| Compound | Space group | System | Method | Remark | Result |
|---|---|---|---|---|---|
| AlAs0.125Sb0.875/AlSb heterojunction on InP(001) | - | - | ML-HSE06 + SOC | - | estimated energy gap of AlSb 1.08 eV |
| Cd3GeO5 | No. 140 | (111)-oriented surface, from the bulk band edges | ML-HSE06 | - | electron affinity 4.82 eV |
| ZnZrRh2 | No. 123 | - | ML-r2SCAN | - | daylight transmittance of a 10 nm film 18.7 % |
| Cs2Zn3GeP4 | No. 21 | missing phosphorus atom | ML-r2SCAN with HSE06 band edges | further charges may be stable | E_CBM - E(0/-) 0.14 eV |
| Sm2YAu3Sb4 | No. 122 | - | ML-r2SCAN | - | hole DOS effective mass 1.95 m0 |
| LaY3O6 | C2 | neutral O vacancy, O-rich | ML-r2SCAN | - | formation energy before relaxation 7.1 eV |
| Ge2ThCu3 | No. 65 | - | ML-r2SCAN | - | stiffness matrix element C66 56.2 GPa |
| Mn4CoGa3 | No. 25 | - | ML-r2SCAN | - | cohesive energy with SOC 3.45 eV/atom |
| Ca2RhCu3Zn4 | No. 115 | - | ML-r2SCAN | - | cohesive energy per atom 2.96 eV/atom |
| Ce3MnBS7 | No. 173 | 300 K | ML-r2SCAN | - | κ_L along c 2.15 W m⁻¹ K⁻¹ |
| Ba6SrMg5 | No. 71 | - | ML-r2SCAN | - | dielectric loss factor ε″ at 633 nm wavelength 9.5 |
| Ba2Sr3La5Sb5S5 | P2/m | - | ML-r2SCAN+rVV10 and r2SCAN | - | polaronic binding energy of a hole 29 meV |
| F-43m GaN(110) grown on F-43m GaP(110) | - | - | ML-r2SCAN+rVV10 | - | shortest interatomic distance across the interface 1.90 angstrom |
| MnTaFe2 | No. 123 | - | ML-r2SCAN | - | optical reflectivity R at 650 nm 56.3 % |
| Lu5Ge4 | No. 64 | - | ML-r2SCAN | probably metallic, and in good metals electrons carry most of the heat | minimum lattice thermal conductivity 0.576 W m⁻¹ K⁻¹ |
| Ra(AsF6)F | No. 2 | (010)-oriented surface, from the bulk band edges | ML-r2SCAN | - | electron affinity 3.65 eV |